Surrogate-model predictions

surrogate HSE06 predicts that barium substituting for magnesium paired with strontium on the magnesium site in rock-salt MgO (remark: shallow levels aren't counted) has a +2/+1 thermodynamic level below the CBM of 6.41 eV.

estimated HSE06 gives interstitial gallium beside a Cu_i interstitial in 3C-GaP (remark: shallow levels aren't counted) a ε(+4/+2) above the valence band maximum of 0.13 eV.

ML-HSE06 gives the Ge interstitial, q = 0 in GaN (wurtzite) a migration energy of 1.17 eV.

ML-HSE06 predicts that one Ga atom in place of a host P atom next to the Be-on-In substitution in zinc-blende InP has a pair binding energy for a Fermi level at the valence band's top of 1.99 eV.

ML-HSE06 gives P on Si's site next to Y on Si's site in zircon, ZrSiO4 a binding energy in the neutral charge state of 5.48 eV.

ML-HSE06 predicts that a complex of In on the Sn site and substitutional S on the O sublattice in rutile SnO2 (remark: shallow levels aren't counted) has a transition level above valence band (+5/+3) of 0.98 eV.

surrogate HSE06 predicts that substitutional As on the C site and Si on the C sublattice side by side in 3C-SiC has an equilibrium binding energy at the valence band's top of -0.18 eV.

ML-HSE06 gives a nearest-neighbor pair of substitutional Sb on the In sublattice and a Mg atom occupying an In site in bixbyite In2O3 a E_B (neutral) of 2.69 eV.

ML-predicted HSE06 gives the Sn_Zr substitutional defect next to a single Ga atom replacing Zr in m-ZrO2 a binding energy (positive if they attract) (between neutral defects) of 0.19 eV.

ML-HSE06 gives a nearest-neighbor pair of substitutional N on the O sublattice and a N_O substitution in HfO2 (Pca21) (remark: shallow levels aren't counted) a thermodynamic +1/-2 level above the valence band of 2.72 eV.

ML-HSE06 predicts that the Si vacancy directly beside Pd occupying one Ge site in zinc-blende SiGe (F-43m) (an ordered alloy) has a pair binding energy for a Fermi level at the conduction band's bottom of 1.29 eV.

surrogate HSE06 gives phosphorus in place of one oxygen atom beside a nitrogen atom occupying an oxygen site in β-Ga2O3 (remark: shallow levels aren't counted) a +2/0 charge-state transition energy above the VBM of 2.36 eV.

estimated HSE06 predicts that the S_N substitutional defect as a nearest neighbour of P occupying one N site in beta-Si3N4 has an energy lowering upon pairing, P_N(0) + S_N(-1) → P_N–S_N(-1) of 0.53 eV.

estimated HSE06 predicts that one N atom in an interstitial position as a nearest neighbour of the Se-on-N substitution in wurtzite AlN (P63mc) has a pair binding energy (Se_N(+1) + N_i(+2) → Se_N–N_i(+3)) of -0.7 eV.

ML-predicted HSE06 gives F on O's site next to interstitial Si in quartz (SiO2) (P3221) (remark: shallow levels aren't counted) a 0/-1 level relative to the VBM of 6.16 eV.

ML-HSE06 predicts that N at a site normally held by O and one Cu atom in an interstitial position on neighbouring sites in hexagonal La2O3 (remark: shallow levels aren't counted) has a +1/0 thermodynamic level (from VBM) of 2.15 eV.